Properties predicted by machine learning for real and hypothetical materials (not simulated directly):

Compound; Symmetry; Method; Largest longitudinal d [pC/N]
Cu4ReSi2Se7; I-42m; ML-r²SCAN and PBEsol+U; 1.0
MgSnTeO6; P312; ML-DFT-r2SCAN; 1.0
Ag2ZnSiTe4; I-4; ML-r²SCAN+rVV10 and r²SCAN; 2.3
In3AlSb4; P-43m; ML-r²SCAN+rVV10 and r²SCAN; 1.7
BiGeBS4; P-43n; ML-r²SCAN+rVV10 and r²SCAN; 7.7
MgZn5SiS6O2; Pc; ML-DFT-r2SCAN; 4.5
SrB4O7; R3c; ML-DFT-r2SCAN; 2.8
LiAlSiO4; I-4; ML-DFT-r2SCAN; 2.5
KMg2(BO3)Cl2; R32; ML-DFT-r2SCAN; 2.0
Li4CoFeS4; Pm; ML-r²SCAN+rVV10 and r²SCAN; 6.3
K3VO3S; P3m1; ML-DFT-r2SCAN; 6.2
K7LiSi8; Pmc2_1; ML-DFT-r2SCAN; 6.5
MgSnS; Pca2_1; ML-DFT-r2SCAN; 11.4
NiBe16Si16As32; P2; ML-r²SCAN+rVV10 and r²SCAN; 1.3
PoWSe3S; R3m; ML-r²SCAN+rVV10 and r²SCAN; 3.7
AgBiSiTe4; I-4; ML-r²SCAN+rVV10 and r²SCAN; 13.1
ScBiSe3; R3m; ML-r²SCAN+rVV10 and r²SCAN; 26.7
Ag2BiGaTe2Se2; C2; ML-r²SCAN+rVV10 and r²SCAN; 17.9
AgHg2InS4; Cm; ML-r²SCAN+rVV10 and r²SCAN; 19.7
Be3HgS4; P-43m; ML-DFT-r2SCAN; 2.0
LaAsSe3; Pna2_1; ML-DFT-r2SCAN; 11.2
MgZnTe2; I-42d; ML-DFT-r2SCAN; 1.2
Ag2HgSiTe4; I-4; ML-r²SCAN+rVV10 and r²SCAN; 7.4
KAl3O5; Pna21; ML-DFT-r2SCAN; 6.8